Surrogate-model predictions

formula & symmetry & case & theory & result \\
\hline
BAs & F-43m & Sb migration by the vacancy mechanism, zinc-blende, on B's site, paired with a vacancy of B, charge -1 & surrogate r2SCAN & diffusion barrier 3.87 eV \\
AlAs & F-43m & O hopping via vacancies, zinc-blende, on As's site, paired with a vacancy of As, charge -2 & surrogate r2SCAN & hopping barrier for long-range diffusion 2.71 eV \\
SiC & F-43m & Ru migration by the interstitial mechanism, 3C, charge +4 & ML-estimated HSE06 & kinetic barrier to long-range diffusion 3.61 eV \\
InGaAs2 & P-4m2 & W interstitial carrying total charge 0, ordered zinc-blende & ML-r2SCAN & migration energy 0.86 eV \\
Al2O3 & - & +1 state of interstitially diffusing Sb, θ-phase & estimated HSE06 & activation energy for migration 0.5 eV \\
LiTaO3 & R3c & mobile interstitial B carrying total charge -1, rhombohedral & ML-estimated HSE06 & long-range migration barrier 1.43 eV \\
silicon & - & Ba atom at an interstitial site with charge +2 & ML-predicted HSE06 & diffusion barrier 1.37 eV \\
fluorite CaF2 & - & Ga on interstitial sites [+1] & ML-r2SCAN & migration enthalpy 1.25 eV \\
BN & - & +3 state of interstitial La, hexagonal & estimated r2SCAN & migration enthalpy 0.96 eV \\
hexagonal La2O3 & - & vanadium diffusing interstitially, q = +1 & surrogate r2SCAN & migration barrier 1.35 eV \\
ZnO & - & interstitial Si atoms [0], wurtzite & ML-predicted HSE06 & kinetic barrier to long-range diffusion 1.09 eV \\
ZrO2 & P42/nmc & Ta on interstitial sites [+5], tetragonal & ML-estimated r2SCAN & kinetic barrier to long-range diffusion 3.07 eV \\
diamond & - & +1 state of substitutional Li on the C sublattice diffusing with a C vacancy & surrogate r2SCAN & rate-limiting migration barrier 6.56 eV \\
Ga2O3 & C2/m & Mo migration by the interstitial mechanism, β-phase, charge +6 & surrogate r2SCAN & migration barrier 1.96 eV \\
HfO2 & P21/c & indium migration by the interstitial mechanism, monoclinic, charge +3 & estimated r2SCAN & migration barrier 2.35 eV \\
SiO2 & - & F on interstitial sites [+1], α-quartz & estimated r2SCAN & migration barrier 1.13 eV \\
CdTe & - & interstitial He atoms [0], zinc-blende & ML-estimated r2SCAN & migration barrier 0.51 eV \\
bixbyite scandia & - & diffusion of interstitial vanadium, 2+ charge state & estimated r2SCAN & migration barrier 2.26 eV \\
Y3Al5O12 & Ia-3d & interstitial Be atoms [+2], garnet & ML-predicted r2SCAN & long-range migration barrier 0.89 eV \\
GeO2 & - & interstitial C atom in charge state -2, rutile & ML-HSE06 & migration barrier 1.8 eV \\
Si3N4 & P63/m & As_N + V_N complex carrying total charge -1, β-phase & ML-r2SCAN & activation energy for migration 4.91 eV \\
GaAs & F-43m & Ta interstitial [+1], zinc-blende & ML-r2SCAN & kinetic barrier to long-range diffusion 1.64 eV \\
TiO2 & - & substitutional Ba on the Ti sublattice diffusing with a Ti vacancy in charge state -6, rutile & ML-r2SCAN & migration barrier 2.2 eV \\
rock-salt MgO & - & Ge_int, q = -2 & ML-estimated r2SCAN & migration barrier 1.19 eV \\